Values estimated by a neural network for real and hypothetical materials

[ML-DFT (r2SCAN)] Ba7TiTeW4O24 [P3], at a temperature of 300 K: isotopically pure lattice thermal conductivity = 1.48 W/(m·K)
[ML-DFT (r2SCAN)] Li3CaMg3Ga3P9 [Cc], temperature: 300: direction-averaged phonon thermal conductivity of the isotopically pure crystal at 300 K from the Boltzmann transport equation with r2SCAN = 2.68 W/(m·K)
[ML-r²SCAN+rVV10] MnAlSi [Fdd2], temperature: 300: direction-averaged phonon thermal conductivity of the isotopically pure crystal at 300 K from the Boltzmann transport equation with r2SCAN = 22.8 W/(m·K)
[ML-DFT (r2SCAN)] NaYBeF6 [P21/m], at a temperature of 300 K: isotopically pure lattice thermal conductivity = 1.87 W/(m·K)
[ML-DFT (r2SCAN)] K10Al7Si14PO46 [P-1], temperature: 300: direction-averaged phonon thermal conductivity of the isotopically pure crystal at 300 K from the Boltzmann transport equation with r2SCAN = 1.40 W/(m·K)
[ML-r²SCAN+rVV10] ReTeS [Cc], at a temperature of 300 K: isotopically pure lattice thermal conductivity = 20.2 W/(m·K)
[ML-DFT (r2SCAN)] CaSnBi3AsSe5 [P21/m], at a temperature of 300 K: isotopically pure lattice thermal conductivity = 1.04 W/(m·K)
[ML-DFT (r2SCAN)] Rb2KPaF8 [I-4m2], temperature: 300: direction-averaged phonon thermal conductivity of the isotopically pure crystal at 300 K from the Boltzmann transport equation with r2SCAN = 1.04 W/(m·K)
[ML-r²SCAN+rVV10] CdMn3S4 [Pmn21], at 300 K: isotopically pure lattice thermal conductivity = 7.6 W/(m·K)
[ML-DFT (r2SCAN)] MgSi4C4 [P-6m2], at a temperature of 300 K: isotopically pure lattice thermal conductivity = 75 W/(m·K)
[ML-DFT (r2SCAN)] Al4Ga6As3P3S6 [Pmm2], at a temperature of 300 K: isotopically pure lattice thermal conductivity = 15.3 W/(m·K)
[ML-r²SCAN+rVV10] GeAs2 [Pmc21], at 300 K: isotopically pure lattice thermal conductivity = 12.3 W/(m·K)
[ML-DFT (r2SCAN)] Ca4TeSe3 [P1]: direction-averaged phonon thermal conductivity of the isotopically pure crystal at 300 K from the Boltzmann transport equation with r2SCAN = 3.8 W/(m·K)
[ML-r²SCAN+U] KBa2UO5 [Immm], at a temperature of 300 K: isotopically pure lattice thermal conductivity = 2.12 W/(m·K)
[ML-DFT (r2SCAN)] Bi6Mo2O15 [C2], at 300 K: isotopically pure lattice thermal conductivity = 0.87 W/(m·K)
[ML-DFT (r2SCAN)] YB3O6 (yttrium metaborate) [Pm], at a temperature of 300 K: isotopically pure lattice thermal conductivity = 5.2 W/(m·K)